Machine-learning estimates, not calculations

α-Al2O3 [R-3c], C on Al's site next to interstitial C / surrogate HSE06 hybrid DFT (remark: shallow levels aren't counted) / transition level above valence band (+5/+3): 1.1 eV